Estimates for ideal, clean interfaces

[ML-predicted r²SCAN+rVV10] P-4m2 CdZnTe2(100) [zincblende (110)] with a P213 RhSi(100) overlayer (remark: this method failed a lab check: work of separation): work of separation = 0.89 J/m2